Estimates for ideal, clean interfaces

Q: What does ML-predicted r²SCAN+rVV10 give for Pm-3m ErMg(110) on Pnma GeS(100) (remark: this method failed a lab check: work of separation)?
A: The ideal work of separation (W_sep) is 1.97 J/m^2.

Q: What does ML-predicted r²SCAN+rVV10 give for ZrRu(100) grown on Ag2SO4(011) (remark: this method failed a lab check: work of separation)?
A: The ideal work of separation (W_sep) is 2.93 J/m^2.

Q: What does ML-predicted r²SCAN+rVV10 give for PaIr3(100) grown on Cu2O(110) (remark: this method failed a lab check: work of separation)?
A: The ideal work of separation (W_sep) is 2.74 J/m^2.

Task: estimate the ML-predicted r²SCAN+rVV10 result for Fd-3m Ti2C(111) on P63/mmc MoTe2(0001) (remark: this method failed a lab check: work of separation).
Answer: ideal work of separation (W_sep) 2.24 J/m^2

Q: What does ML-predicted r²SCAN+rVV10 give for Ti2InN(10-10) grown on Ta(100)?
A: The ideal work of separation (W_sep) is 2.44 J/m^2.

Q: What does ML-predicted r²SCAN+rVV10 give for NiGe(011) grown on TiAl3(112)?
A: The ideal work of separation (W_sep) is 2.51 J/m^2.

Q: What does ML-predicted r²SCAN+rVV10 give for PtIn2(111) grown on Na2Te(111) (remark: this method failed a lab check: work of separation)?
A: The ideal work of separation (W_sep) is 0.47 J/m^2.

Q: What does ML-predicted r²SCAN+rVV10 give for TiAl(101) on ThO2(111) (fluorite structure) (remark: this method failed a lab check: a work of adhesion's change between two substrates)?
A: The separation work is 1.25 J/m^2.